Machine-learning estimates, not calculations

When cubic HfRu(110)/trirutile ZnSb₂O₆(100) is calculated with ML-r2SCAN+rVV10 (remark: this method failed a lab check: work of separation), the W_sep is 4.65 J/m².
When P-3m1 MgAl2C2(0001) on R-3m CuInO2(01-12) is calculated with ML-r2SCAN+rVV10, the W_sep is 1.95 J/m².